Rough figures, taken from calculations and perturbed at random

{"formula": "Si-I", "case": "Ge_Si-Cl_i complex", "xc": "approximate HSE06", "binding energy at E_F = the conduction band's bottom [eV]": -0.23}
{"formula": "β-Si3N4", "case": "H interstitial paired with substitutional O on the N site at nearest-neighbour distance", "xc": "approximate HSE06", "remark": "the host may rearrange around O_N–H_i(0)", "charge-conserving binding energy for O_N(+1) + H_i(-1) → O_N–H_i(0) [eV]": 2.23}
{"formula": "rutile SnO2", "case": "Ga on the Sn site next to Sb replacing a Sn atom", "xc": "approximate HSE06", "E_C − ε(+2/+1) [eV]": 3.32}
{"formula": "HfO2", "sg": "Pca21", "case": "nearest-neighbour configuration of a single Mg atom replacing Hf and the O vacancy", "xc": "approximate HSE06", "-2/-4 level below the conduction band minimum [eV]": 0.36}
{"formula": "AlAs", "case": "Be(Al) diffusing via V(Al) in charge state -4, zinc-blende", "xc": "approximate r2SCAN", "remark": "The guest and the vacancy have formal charges of one sign, so they may repel, and be kept together only by the definition", "migration enthalpy (in all three dimensions) [eV]": 1.96}
{"formula": "ZrO2", "case": "interstitial Cl atom in the -1 charge state, tetragonal", "xc": "approximate HSE06", "remark": "The r2SCAN search in the smaller supercell gave a path whose top lies 0.7 eV above this path's highest saddle in that same cell; With this defect the whole of the smaller supercell can distort from the tetragonal structure, and fall in r2SCAN by 1.8 eV; The lowest form's or the saddle's largest moves, in the smaller cell and then in HSE06, add up to over 0.8 Å, so HSE06's value is less sure", "diffusion barrier (within the (0 0 1) plane) [eV]": 0.9}
{"formula": "zinc-blende GaP", "sg": "F-43m", "case": "Te on P's site next to Te on P's site", "xc": "approximate HSE06", "remark": "the host may rearrange around Te_P–Te_P(0)", "binding energy associated with Te_P(+1) + Te_P(+1) + 2 e⁻ → Te_P–Te_P(0) [eV]": -0.06}
{"formula": "diamond (C)", "case": "V_C vacancy beside a phosphorus atom occupying a carbon site", "xc": "approximate HSE06", "association energy for P_C(+1) + v_C(-1) → P_C–v_C(0) [eV]": 5.5}
{"formula": "fluorite CaF2", "case": "O replacing a F atom next to substitutional Y on the Ca sublattice", "xc": "approximate HSE06", "remark": "the host may rearrange around O_F–Y_Ca(-2)", "ε(0/-2) referenced to the valence band edge [eV]": 9.5}
{"formula": "ZrN", "sg": "Fm-3m", "case": "C_N with a neighbouring V_N, rock-salt", "xc": "approximate r2SCAN", "hopping barrier for long-range diffusion (in all three dimensions) [eV]": 4.29}
{"formula": "3C-SiC", "case": "substitutional B on the C site and a vacancy on the C sublattice on neighbouring sites", "xc": "approximate HSE06", "(+1/0) level measured from the valence band maximum [eV]": 2.14}
{"formula": "BN", "sg": "P63/mmc", "case": "Al migration by the interstitial mechanism, hexagonal, charge +3", "xc": "approximate r2SCAN", "migration barrier (within the (0 0 1) plane) [eV]": 0.9}
{"formula": "zinc-blende ZnSe", "case": "Zr_int in the +1 charge state, unpaired electrons: 3", "xc": "approximate HSE06", "remark": "The search reached its limit of time before it had tried every likely hop, so a lower path is likelier than usual; If the spin changes on the way, to 1 unpaired electrons, the barrier in r2SCAN could be as low as 0.78 eV", "hopping barrier for long-range diffusion (in all three dimensions) [eV]": 1.73}
{"formula": "HfZrO4", "sg": "Pc", "case": "Si atom occupying a Hf site beside La replacing a Hf atom, an ordered alloy", "xc": "approximate HSE06", "remark": "the host may rearrange around La_Hf–Si_Hf(+1)", "binding energy of the pair in charge state +1 [eV]": 0.32}
{"formula": "hexagonal GaN", "case": "carbon replacing a gallium atom paired with a germanium atom occupying a gallium site", "xc": "approximate HSE06", "remark": "at or just beyond a band edge in HSE06", "transition level above valence band (+1/0) [eV]": 2.88}
{"formula": "α-Al2O3", "case": "nearest-neighbour configuration of substitutional C on the Al site and Hf substituting for Al", "xc": "approximate HSE06", "remark": "C_Al–Hf_Al(0) has rearranged away from the named sites", "reaction energy gain for C_Al(-1) + Hf_Al(+1) → C_Al–Hf_Al(0) [eV]": 1.55}